Estimated by a model fitted to DFT

hexagonal Ru(0001) deposited on α-Li2O(111) by ML-estimated r2SCAN+rVV10 (remark: this method failed a lab check: work of separation) -> interfacial work of separation 0.71 J/m2
hexagonal YGa2(10-11) deposited on tetragonal Ti5Se4(100) by ML-estimated r2SCAN+rVV10 -> interfacial work of separation 1.13 J/m2